Estimates, from a fitted model

For each compound: ML-estimated compression modulus [GPa]; ML-estimated shear modulus [GPa]; ML-estimated thermal conductivity [W/(m K)]
Ta0.6W0.4B, 327 230 47.2
Nb1.63Ru0.37 (P4/mmm), 202 67 56
Ba0.4Sr0.6Si2O5, 76 43 1.76
Ca0.679Sr0.291Ti0.52Si1.5O5, 121 60 2.54
Co(IO3)3, 35.0 21 1.55
Cs2Cd6BeHg2Te10, 28.1 12 0.413
Br2Xe, 8.9 4.6 1.06
Mn0.3Cu2.7N0.98O0.05, 124 38 3.29
SrV6Cu9HgO26, 81 35 1.70
Ru3C, 309 130 20.4
BeBi, 53 31 28.4
Sr0.95Eu0.05Fe4Sb12, 88 51 1.81
Mg0.25Fe0.75Te0.92, 34.7 17 2.04
NiTi(BO3)2, 166 90 7.4
Ru0.9Mo0.1O3, 48.8 29 4.78
KF0.95Br0.05, 30.7 16 4.64
MgIn2, 42.9 11 69
CaBe2Bi2, 52 29 6.0
Ti2Tl, 104 48 6.5
Ca(MnSn3)4 (Im-3), 61 33 7.6
GaCo0.95Fe0.05C2N3F5, 29.5 18 2.16
Cs2C2, 14.7 5.8 1.55
Mg0.31Mn0.69Cr2O4, 198 72 7.1
ScBS3 (R-3c), 70 33 6.2